Machine-learning estimates, not calculations

Task: estimate the surrogate HSE06 result for P on O's site next to Ti on Hf's site in monoclinic HfO2 (P21/c) (remark: shallow levels aren't counted).
Answer: position of the -1/-2 level above the VBM 4.32 eV